Surrogate-model predictions

When TiRu(110) grown on RbTbSe2(10-14) is calculated with ML-predicted r²SCAN+rVV10 (remark: this method failed a lab check: work of separation), the work of separation is 1.5 J m-2.

When CuAl2(110) grown on hexagonal Co(0001) is calculated with ML-predicted r²SCAN+rVV10, the work of separation is 3.7 J m-2.

We ran ML-predicted r²SCAN+rVV10 on CuAl(11-2) grown on FeAl6(100) and found that its work of separation is 2.7 J m-2.

When BaS3(001) grown on TiS3(001) is calculated with ML-predicted r²SCAN+rVV10, the work of separation is 0.2 J m-2.

We ran ML-predicted r²SCAN+rVV10 on MoSi2(001) grown on Er(0001) and found that its work of separation is 3.9 J m-2.

When PtTe2(0001) grown on Mo(111) is calculated with ML-predicted r²SCAN+rVV10, the work of separation is 2.1 J m-2.

We ran ML-predicted r²SCAN+rVV10 on CoSn(20-21) grown on Na2PtO2(001) (remark: this method failed a lab check: work of separation) and found that its work of separation is 0.6 J m-2.

We ran ML-predicted r²SCAN+rVV10 on SmRh(100) grown on SrNbO3(010) and found that its work of separation is 2.9 J m-2.

When the Pd(111)/TiSi-ended Ti5Si3(10−11) interface is calculated with ML-predicted r²SCAN+rVV10 (remark: this method has passed no lab check, and failed one on pairs that react), the work of separation is 4.5 J m-2.

We ran ML-predicted r²SCAN+rVV10 on CaO2H2(0001) grown on ScAlN2(010) [wurtzite (10-10)] and found that its work of separation is 1.7 J m-2.

We ran ML-predicted r²SCAN+rVV10 on Fddd TiSi2(010) on R-3m Cs2O(0001) (remark: this method failed a lab check: work of separation) and found that its work of separation is 0.6 J m-2.

When Fm-3m Pt(100) on F-43m GaN(100) is calculated with ML-predicted r²SCAN+rVV10 (remark: this method failed a lab check: work of separation), the work of separation is 4.4 J m-2.